Q: What does ML-r2SCAN+rVV10 shifted to the HSE06 gap give for C9H16AuCuTaO8 (space group P-1, no. 2)?
A: The static refractive index n(0) is 1.69.

Task: estimate the ML-r2SCAN shifted to the HSE06 gap result for La3YSc2Zn6As6O6 (space group P4mm).
Answer: static refractive index n(0) 3.08

Task: estimate the ML-r2SCAN+rVV10 shifted to the HSE06 gap result for NpVO2F6 (space group R3).
Answer: static refractive index n(0) 1.72

Q: What does ML-r2SCAN+rVV10 shifted to the HSE06 gap give for AgBaNdSe2Te (space group Cmcm, no. 63)?
A: The static refractive index n(0) is 2.61.